{"formula": "triclinic La4BeSn2B2O12", "sg": "P-1, No. 2", "case": "V_O migration, ion charge: -2, path: the easiest", "xc": "ML-r2SCAN on a learned potential's paths", "diffusion barrier [eV]": 0.71}
{"formula": "PbSe", "sg": "Fm-3m", "case": "Pb migration by the vacancy mechanism, charge: 2, path: the easiest", "xc": "ML-r2SCAN+rVV10 on a learned potential's paths", "diffusion barrier [eV]": 1.62}
{"formula": "NaCl-type TmS", "case": "V_S migration, path: the easiest", "xc": "ML-r2SCAN on a learned potential's paths", "diffusion barrier [eV]": 2.20}
{"formula": "orthorhombic Al2Se3", "sg": "Pbcn, No. 60", "case": "V_Al migration, ion charge: 3, path: the easiest", "xc": "ML-r2SCAN on a learned potential's paths", "diffusion barrier [eV]": 0.82}
{"formula": "TiNi4P2", "sg": "P42/mnm", "case": "Ni migration by the vacancy mechanism, path: the easiest", "xc": "ML-r2SCAN on a learned potential's paths", "diffusion barrier [eV]": 1.09}
{"formula": "hexagonal TaB2", "sg": "P6/mmm, No. 191", "case": "V_B migration, path: the easiest", "xc": "ML-r2SCAN on a learned potential's paths", "diffusion barrier [eV]": 1.44}
{"formula": "rhombohedral K3Ga3Fe3O10", "sg": "R-3m, No. 166", "case": "V_K migration, ion charge: 1, path: the easiest", "xc": "ML-r2SCAN on a learned potential's paths", "diffusion barrier [eV]": 0.72}
{"formula": "monoclinic Hg2CdS3", "sg": "Cc, No. 9", "case": "V_Cd migration, ion charge: 2, path: the easiest", "xc": "ML-r2SCAN+rVV10 on a learned potential's paths", "diffusion barrier [eV]": 0.80}
{"formula": "cubic Cu3P", "sg": "Pm-3m, No. 221", "case": "diffusion of interstitial Cu, ion charge: 1, path: the easiest", "xc": "ML-r2SCAN on a learned potential's paths", "diffusion barrier [eV]": 0.14}
{"formula": "monoclinic TlSr5Cl11", "sg": "C2/m, No. 12", "case": "V_Cl migration, ion charge: -1, path: the easiest", "xc": "ML-HSE06 on a learned potential's paths", "diffusion barrier [eV]": 0.54}
{"formula": "cubic BrZn", "sg": "Pm-3m, No. 221", "case": "V_Br migration, path: the easiest", "xc": "ML-r2SCAN on a learned potential's paths", "diffusion barrier [eV]": 0.42}
{"formula": "tetragonal BaAg2S2", "sg": "I4/mmm, No. 139", "case": "V_S migration, ion charge: -2, path: the easiest", "xc": "ML-HSE06 on a learned potential's paths", "diffusion barrier [eV]": 0.67}
{"formula": "monoclinic LaNb7O19", "sg": "Pm, No. 6", "case": "V_Nb migration, ion charge: 2, path: the easiest", "xc": "ML-HSE06 on a learned potential's paths", "diffusion barrier [eV]": 2.33}
{"formula": "monoclinic AgBiGe2S6", "sg": "C2/c, No. 15", "case": "V_Ag migration, ion charge: 1, path: the easiest", "xc": "ML-HSE06 on a learned potential's paths", "diffusion barrier [eV]": 0.90}
{"formula": "ZnO", "sg": "Fm-3m", "case": "Zn migration by the vacancy mechanism, charge: 2, path: the easiest", "xc": "ML-HSE06 on a learned potential's paths", "diffusion barrier [eV]": 0.83}
{"formula": "monoclinic Gd5Pd2O12", "sg": "C2/m, No. 12", "case": "V_O migration, path: the easiest", "xc": "ML-r2SCAN on a learned potential's paths", "diffusion barrier [eV]": 1.09}
{"formula": "orthorhombic PbS", "sg": "Pbcm, No. 57", "case": "V_Pb migration, ion charge: 2, path: the easiest", "xc": "ML-HSE06 on a learned potential's paths", "diffusion barrier [eV]": 0.87}
{"formula": "cubic Pd", "sg": "Fm-3m, No. 225", "case": "diffusion of interstitial Pd, path: the easiest", "xc": "ML-r2SCAN on a learned potential's paths", "diffusion barrier [eV]": 0.30}
{"formula": "C29H4", "sg": "P-3m1", "case": "C migration by the interstitial mechanism, path: the easiest", "xc": "ML-r2SCAN on a learned potential's paths", "diffusion barrier [eV]": 0.83}
{"formula": "rhombohedral ScGa2AlO6", "sg": "R3, No. 146", "case": "V_O migration, ion charge: -2, path: the easiest", "xc": "ML-r2SCAN on a learned potential's paths", "diffusion barrier [eV]": 1.12}
{"formula": "trigonal Sr3MgSb2O9", "sg": "P-3m1, No. 164", "case": "V_O migration, ion charge: -2, path: the easiest", "xc": "ML-r2SCAN on a learned potential's paths", "diffusion barrier [eV]": 0.69}
{"formula": "trigonal BaSrSiO4", "sg": "P3, No. 143", "case": "V_O migration, ion charge: -2, path: the easiest", "xc": "ML-r2SCAN on a learned potential's paths", "diffusion barrier [eV]": 0.43}
{"formula": "Cu6Sn5", "sg": "C2/c", "case": "Cu migration by the interstitial mechanism, path: the easiest", "xc": "ML-r2SCAN on a learned potential's paths", "diffusion barrier [eV]": 0.41}
{"formula": "BaSr2Ru4PbO16", "sg": "R-3", "case": "Sr migration by the interstitial mechanism, charge: 1, path: the easiest", "xc": "ML-r2SCAN on a learned potential's paths", "diffusion barrier [eV]": 0.69}